Estimates for ideal, clean interfaces

{"formula": "potassium peroxide (110) (Cmce) on a barium telluride (100) (Fm-3m) substrate", "xc": "estimated r²SCAN+rVV10", "work of separation [J/m²]": 0.63}
{"formula": "TbHg(100) (Pm-3m) on a lanthanum copper oxysulfide (001) (P4/nmm) substrate", "xc": "estimated r²SCAN+rVV10", "remark": "this method failed a lab check: work of separation", "work of separation [J/m²]": 2.63}
{"formula": "RbHoS2(10-11) (R-3m) on a magnesium silicide (111) (Fm-3m) substrate", "xc": "estimated r²SCAN+rVV10", "work of separation [J/m²]": 0.51}
{"formula": "I4/mmm Ca4Sb2O(001) on Ibam Ba2ZnAs2(010)", "xc": "estimated r²SCAN+rVV10", "work of separation [J/m²]": 0.9}
{"formula": "yttrium chromite (100) (Pnma) on a rubidium hexachlorotellurate (110) (Fm-3m) substrate", "xc": "estimated r²SCAN+rVV10", "work of separation [J/m²]": 0.6}
{"formula": "Bi2GeO5(110) (Cmc21) on a lanthanum borate (100) (Pnma) substrate", "xc": "estimated r²SCAN+rVV10", "work of separation [J/m²]": 1.04}
{"formula": "molybdenum monoboride (112) with a rhodium(111) overlayer", "xc": "estimated r²SCAN+rVV10", "remark": "this method has passed no lab check, and failed one on pairs that react", "work of separation [J/m²]": 4.74}
{"formula": "Pm-3m ZrRu(110) on P63/m Nb3S4(10-10)", "xc": "estimated r²SCAN+rVV10", "work of separation [J/m²]": 2.55}
{"formula": "barium hexafluorogermanate (01-12) (R-3m) on a neodymium oxide (01-11) (P-3m1) substrate", "xc": "estimated r²SCAN+rVV10", "work of separation [J/m²]": 0.94}
{"formula": "indium arsenide (111)A (F-43m) on a thallium bismuth sulfide (0001) (R-3m) substrate", "xc": "estimated r²SCAN+rVV10", "work of separation [J/m²]": 0.29}
{"formula": "tantalum nitride (11-20) (P-62m) on a barium indate (100) (Ima2) substrate", "xc": "estimated r²SCAN+rVV10", "remark": "this method failed a lab check: work of separation", "work of separation [J/m²]": 2.07}
{"formula": "cobalt(100) (Fm-3m) on a SrAs(10-10) (P-62m) substrate", "xc": "estimated r²SCAN+rVV10", "remark": "this method failed a lab check: work of separation", "work of separation [J/m²]": 2.2}
{"formula": "I-42m V3S(110) on I4/mcm CoSn2(110)", "xc": "estimated r²SCAN+rVV10", "work of separation [J/m²]": 2.19}
{"formula": "TmIn3(100) (Pm-3m) on a Sr3SnO(100) (Pm-3m) substrate", "xc": "estimated r²SCAN+rVV10", "work of separation [J/m²]": 1.45}
{"formula": "lanthanum aluminate (11-20) (R-3c) on an indium tantalate (110) (P2/c) substrate", "xc": "estimated r²SCAN+rVV10", "work of separation [J/m²]": 2.12}
{"formula": "Im-3m Ta(100) on R-3m KNdTe2(0001)", "xc": "estimated r²SCAN+rVV10", "remark": "this method failed a lab check: work of separation", "work of separation [J/m²]": 0.37}
{"formula": "Pnma Ni2Si(001) on P63/mmc WSe2(0001)", "xc": "estimated r²SCAN+rVV10", "remark": "this method failed a lab check: work of separation", "work of separation [J/m²]": 0.94}
{"formula": "diamond-type carbon(111) with a strontium(111) overlayer", "xc": "estimated r²SCAN+rVV10", "remark": "this method failed its lab check", "work of separation [J/m²]": 1.36}
{"formula": "Fm-3m Ar(111) on R-3m RbTbSe2(0001)", "xc": "estimated r²SCAN+rVV10", "work of separation [J/m²]": 0.08}
{"formula": "P4/mmm Sr2Nb5O9(001) on Pnma Li3PO4(101)", "xc": "estimated r²SCAN+rVV10", "remark": "this method failed a lab check: work of separation", "work of separation [J/m²]": 1.24}
{"formula": "CaTi2O4(001) (Cmcm) on a Ta3B2(110) (P4/mbm) substrate", "xc": "estimated r²SCAN+rVV10", "work of separation [J/m²]": 2.61}
{"formula": "zinc oxide (10-10) (P63mc) on a magnesium silicon nitride (100) (Pna21) substrate", "xc": "estimated r²SCAN+rVV10", "work of separation [J/m²]": 3.6}
{"formula": "strontium fluoride (111) with a Pt3Sn(111) overlayer", "xc": "estimated r²SCAN+rVV10", "remark": "this method failed a lab check: a work of adhesion's change between two substrates", "work of separation [J/m²]": 0.46}
{"formula": "BaPd(010) (Cmcm) on a MgCu2(100) (Fd-3m) substrate", "xc": "estimated r²SCAN+rVV10", "work of separation [J/m²]": 1.45}